We used a machine-learned model to estimate what the named method would give for every value below; these are not calculations or measurements. Some random noise has been added.

The estimated r2SCAN+rVV10 prediction for the relaxed separation work (lower of the values for leaving the impurity on the film or on the substrate) of a film of RuAl(110) on LaScO3(001) (orthorhombic perovskite structure) with N at an areal density of 10.7 nm^-2 at the interface (remark: this method failed a lab check: a work of adhesion's change between two substrates) is 2.01 J/m².
Estimated r2SCAN | an interstitial Pt atom at an interface site in the PtSn/Si(111) stack (remark: an idealized interface) | segregation energy (negative when the best interface site is more stable than a site inside the semiconductor) | about -1.2 eV
For reference, the estimated r2SCAN segregation energy for an interstitial Ti atom in the interfacial region of Pd5In3/Si(111) (remark: an idealized interface) is about -1.73 eV.
For the binding energy (energy released when two neutral defects form a neutral pair) of Bi at a site normally held by Si and one Mo atom in an interstitial position in adjacent positions in the Si lattice, estimated HSE06 yields about 0.12 eV.
For reference, the estimated HSE06 association energy (energy released on pairing, with all species neutral) for silicon containing Cr substituting for Si and the Re_Si substitutional defect as nearest neighbours is 1.7 eV.
Estimated HSE06 predicts the defect-pair binding energy (all species neutral, positive for attraction) for Au at an interstitial site as a nearest neighbour of a single Na atom replacing Ge in Ge (Fd-3m) to be about 3.06 eV.
Checked the estimated r2SCAN minimum segregation energy (interface minus semiconductor interior, at the most favourable site) for one Cl atom in an interstitial position in the interfacial region of NiAs/SiGe(001) (remark: an idealized interface) and got about -3.5 eV.
The predicted bulk-to-interface transfer energy (dopant energy at the best interface site minus that in the semiconductor) for an extra Pd atom between lattice sites at the interface that Ge(001) forms with VRh3 (remark: an idealized interface), using estimated r2SCAN, is -2.0 eV.
Estimated HSE06 predicts the pair dissociation energy (energy needed to split the neutral pair into isolated neutral defects) for a defect pair in Si with one Bi atom in place of a host Si atom next to interstitial Fe to be about 0.0 eV.
For the relaxed separation energy per unit area for the CuZn(110)-on-rock salt-type TaN(001) interface carrying an amount of Al equivalent to 0.60 ML (remark: not checked against measurements), the estimated r2SCAN value is 1.8 J/m².
For the energy of segregation (dopant at the optimal interface site minus dopant in the semiconductor) for the Mg_Si substitutional defect placed at the VGe2-on-Si(001) interface (remark: an idealized interface), the estimated r2SCAN value is -2.8 eV.
Applied to polar orthorhombic hafnia-type ZrO2(110) coated with Pd(111), with Mn impurities at 6.7e14 cm⁻² at the boundary (remark: not checked against measurements), estimated r2SCAN gives the impurity-modified work of separation as about 2.3 J/m².
As for one C atom in an interstitial position at the Si(001) face beneath a layer of Rh2Sb (remark: an idealized interface), the interface segregation energy (referenced to the dopant inside the semiconductor, negative if the best interface site attracts it) with estimated r2SCAN comes out at -2.04 eV.
Method: estimated HSE06; property: pairwise binding energy; structure: Sb on the F sublattice next to Sb substituting for F in CaF2 (remark: all defects neutral); value: about 2.8 eV.
